tetragonal Sc2Rh3PdSi4 [#129] was studied in ML-r2SCAN, where its daylight transmission at 10 nm thickness equals 30.1 %. Co4AuTe8 [P4/m] was studied in ML-r2SCAN, where its daylight transmission at 10 nm thickness equals 27.0 %.